Output of a DFT surrogate for real and hypothetical materials (not first-principles results)

When a neutral vacancy on the Pt sublattice (V_Pt) in Ni5Pt2 (space group C2/m) (Pt-rich) is calculated with ML-DFT-r2SCAN, the E_f is 1.90 eV.

We ran ML-DFT-r2SCAN on a neutral vacancy on the O sublattice (V_O) in Tl2U2O7 (space group Imma) (O-rich) and found that its E_f is 3.09 eV.

When a neutral vacancy on the Ga sublattice (V_Ga) in Ca2Ga6Si3Ge2Te7 (space group P-4m2) (Ga-rich) is calculated with ML-DFT-r2SCAN, the E_f is 1.70 eV.

When a neutral N vacancy in HfNb3N4 (space group Amm2) (N-rich) is calculated with ML-DFT-r2SCAN, the E_f is 2.72 eV.